{"formula": "a-Sm0.7P0.3O1.5 on GaN", "xc": "ML-r2SCAN with hybrid band edges", "remark": "a learned potential made the glass; this method failed a lab check; 4f levels left out", "conduction band step from the semiconductor to the insulator [eV]": 2.36}
{"formula": "a-Ba0.8Al0.2O1.1 on GaN", "xc": "ML-r2SCAN with hybrid band edges", "remark": "a learned potential made the glass; this method failed a lab check", "conduction band step from the semiconductor to the insulator [eV]": 1.17}
{"formula": "a-Ta0.8Tb0.2O2.3 on Ge7Sn", "xc": "ML-r2SCAN with hybrid band edges", "remark": "a learned potential made the glass; this method failed a lab check; 4f levels left out", "conduction band step from the semiconductor to the insulator [eV]": 2.24}
{"formula": "a-P0.5Al0.5O1.22N0.52 on GaN", "xc": "ML-r2SCAN with hybrid band edges", "remark": "a learned potential made the glass; this method failed a lab check", "conduction band step from the semiconductor to the insulator [eV]": 3.46}
{"formula": "amorphous Zr0.9Al0.1O1.95 on monolayer WS2", "xc": "ML-r2SCAN with hybrid band edges", "remark": "a learned potential made the glass; this method failed a lab check", "conduction band step from the semiconductor to the insulator [eV]": 1.48}
{"formula": "amorphous HfTiO4 on 4H-SiC", "xc": "ML-r2SCAN with hybrid band edges", "remark": "a learned potential made the glass; this method failed a lab check", "conduction band step from the semiconductor to the insulator [eV]": -0.01}
{"formula": "a-La0.7Mg0.3O1.35 on ML MoTe2", "xc": "ML-r2SCAN with hybrid band edges", "remark": "a learned potential made the glass; this method failed a lab check", "conduction band step from the semiconductor to the insulator [eV]": 3.13}
{"formula": "a-Ti0.8Be0.2O1.8 on InP", "xc": "ML-r2SCAN with hybrid band edges", "remark": "a learned potential made the glass; this method failed a lab check", "conduction band step from the semiconductor to the insulator [eV]": 1.29}
{"formula": "amorphous Dy0.8Zn0.2O1.4 on monolayer WS2", "xc": "ML-r2SCAN with hybrid band edges", "remark": "a learned potential made the glass; this method failed a lab check; 4f levels left out", "conduction band step from the semiconductor to the insulator [eV]": 2.59}
{"formula": "amorphous Ta2O5 on GaN", "xc": "ML-r2SCAN with hybrid band edges", "remark": "a learned potential made the glass; this method failed a lab check", "conduction band step from the semiconductor to the insulator [eV]": 1.26}
{"formula": "a-BeSiO3 on 4H-SiC", "xc": "ML-r2SCAN with hybrid band edges", "remark": "a learned potential made the glass; this method failed a lab check", "conduction band step from the semiconductor to the insulator [eV]": 2.56}
{"formula": "a-Hf0.7Zr0.3O1.45N0.36 on Si3Ge", "xc": "ML-r2SCAN with hybrid band edges", "remark": "a learned potential made the glass; this method failed a lab check", "conduction band step from the semiconductor to the insulator [eV]": 1.24}
{"formula": "a-Ti0.6Zr0.4O2 on ML MoTe2", "xc": "ML-r2SCAN with hybrid band edges", "remark": "a learned potential made the glass; this method failed a lab check", "conduction band step from the semiconductor to the insulator [eV]": 0.28}
{"formula": "a-Zr0.6Si0.4O1.71N0.19 on GaAs", "xc": "ML-r2SCAN with hybrid band edges", "remark": "a learned potential made the glass; this method failed a lab check", "conduction band step from the semiconductor to the insulator [eV]": 1.94}
{"formula": "a-La0.7Sn0.3O1.65 on ML MoSe2", "xc": "ML-r2SCAN with hybrid band edges", "remark": "a learned potential made the glass; this method failed a lab check", "conduction band step from the semiconductor to the insulator [eV]": 2.22}
{"formula": "amorphous Al0.6Hf0.4O1.7 on Si", "xc": "ML-r2SCAN with hybrid band edges", "remark": "a learned potential made the glass; this method failed a lab check", "conduction band step from the semiconductor to the insulator [eV]": 1.60}
{"formula": "amorphous Be2Ga2O5 on monolayer WS2", "xc": "ML-r2SCAN with hybrid band edges", "remark": "a learned potential made the glass; this method failed a lab check", "conduction band step from the semiconductor to the insulator [eV]": 1.07}
{"formula": "a-Ta0.8Nb0.2O1.52N0.65 on GaN", "xc": "ML-r2SCAN with hybrid band edges", "remark": "a learned potential made the glass; this method failed a lab check", "conduction band step from the semiconductor to the insulator [eV]": 0.44}
{"formula": "amorphous Ti0.7Hf0.3O2 on monolayer MoSe2", "xc": "ML-r2SCAN with hybrid band edges", "remark": "a learned potential made the glass; this method failed a lab check", "conduction band step from the semiconductor to the insulator [eV]": 0.37}
{"formula": "a-Y0.9Zn0.1O1.45 on Ga2AsP", "xc": "ML-r2SCAN with hybrid band edges", "remark": "a learned potential made the glass; this method failed a lab check", "conduction band step from the semiconductor to the insulator [eV]": 1.16}
{"formula": "a-Ge0.9Ti0.1Te1.22N0.52 on 4H-SiC", "xc": "ML-r2SCAN with hybrid band edges", "remark": "a learned potential made the glass; this method failed a lab check", "conduction band step from the semiconductor to the insulator [eV]": 0.12}
{"formula": "a-Zr0.5Si0.5O1.45N0.36 on 4H-SiC", "xc": "ML-r2SCAN with hybrid band edges", "remark": "a learned potential made the glass; this method failed a lab check", "conduction band step from the semiconductor to the insulator [eV]": 0.90}
{"formula": "a-Be0.5Zr0.5O1.09N0.27 on ML WS2", "xc": "ML-r2SCAN with hybrid band edges", "remark": "a learned potential made the glass; this method failed a lab check", "conduction band step from the semiconductor to the insulator [eV]": 1.73}
{"formula": "a-Si0.7Sc0.3O1.13N0.48 on InGaP2", "xc": "ML-r2SCAN with hybrid band edges", "remark": "a learned potential made the glass; this method failed a lab check", "conduction band step from the semiconductor to the insulator [eV]": 2.68}